Machine-learning estimates, not calculations

We ran ML-estimated HSE06 on a complex of Se substituting for O and a H interstitial in beta-Ga2O3 (C2/m) and found that its defect-pair binding energy for Se_O(0) + H_i(+1) → Se_O–H_i(+1) is 0.04 eV.